compound  symmetry  theory  result
La6Ir2In  C2/m, #12  ML-r2SCAN  ρλ 24.1 ×10⁻¹⁶ Ω m²
Si3Te2S  Fm-3m  ML-r2SCAN+rVV10  Fermi-level density of states 0.0343 per eV per atom